Estimated by a model fitted to DFT

{"formula": "TiTc(100)/CuAu3(110)", "xc": "ML-estimated r2SCAN+rVV10", "interface separation energy [J m-2]": 3.86}
{"formula": "Ta(100)/Pt2Si3(10-10)", "xc": "ML-estimated r2SCAN+rVV10", "interface separation energy [J m-2]": 4.19}
{"formula": "I41/amd Mo2N(001) on Pnnm FeAs2(101)", "xc": "ML-estimated r2SCAN+rVV10", "remark": "this method failed a lab check: work of separation", "interface separation energy [J m-2]": 2.68}
{"formula": "ScTe(10-10)/Cs2O(0001)", "xc": "ML-estimated r2SCAN+rVV10", "remark": "this method failed a lab check: work of separation", "interface separation energy [J m-2]": 0.27}
{"formula": "I4/mcm Co2B(110) on Cmc21 Cs2Se3(110)", "xc": "ML-estimated r2SCAN+rVV10", "remark": "this method failed a lab check: work of separation", "interface separation energy [J m-2]": 1.27}
{"formula": "HfO2(100) (polar orthorhombic hafnia type) with a Pb(111) overlayer", "xc": "ML-estimated r2SCAN+rVV10", "remark": "this method failed a lab check: a work of adhesion's change between two substrates", "work of interfacial separation per unit area [J m-2]": 0.48}
{"formula": "AlP(110)/ZnSiO3(110)", "xc": "ML-estimated r2SCAN+rVV10", "interface separation energy [J m-2]": 0.86}
{"formula": "Hf(10-11)/NiAl(110)", "xc": "ML-estimated r2SCAN+rVV10", "interface separation energy [J m-2]": 3.73}
{"formula": "Ti5Si3(10-10)/ScAs(100)", "xc": "ML-estimated r2SCAN+rVV10", "interface separation energy [J m-2]": 2.55}
{"formula": "Al2O3(0001) (corundum type) with a Sc(0001) overlayer", "xc": "ML-estimated r2SCAN+rVV10", "remark": "this method failed a lab check: a work of adhesion's change between two substrates", "work of interfacial separation per unit area [J m-2]": 2.36}
{"formula": "Mo3B2(110)/NaInS2(10-11)", "xc": "ML-estimated r2SCAN+rVV10", "remark": "this method failed a lab check: work of separation", "interface separation energy [J m-2]": 2.23}
{"formula": "Pm-3n Nb3Sn(100) on P42/mnm V8N(110)", "xc": "ML-estimated r2SCAN+rVV10", "interface separation energy [J m-2]": 4.36}
{"formula": "XeF4(10-2)/NaLuS2(10-14)", "xc": "ML-estimated r2SCAN+rVV10", "interface separation energy [J m-2]": 0.77}
{"formula": "LaRu2(100)/AlInN2(010) [wurtzite (10-10)]", "xc": "ML-estimated r2SCAN+rVV10", "remark": "this method failed a lab check: work of separation", "interface separation energy [J m-2]": 2.86}
{"formula": "SrPd5(10-10)/Ta(100)", "xc": "ML-estimated r2SCAN+rVV10", "interface separation energy [J m-2]": 5.37}
{"formula": "KO(010)/Ca2GeO4(101)", "xc": "ML-estimated r2SCAN+rVV10", "interface separation energy [J m-2]": 1.04}